Estimated by a model fitted to DFT

ML-r²SCAN+rVV10 gives MnPd(110)/Cr$_{3}$Si(110) an ideal work of separation (W$_{sep}$) of 4.2 J/m^2.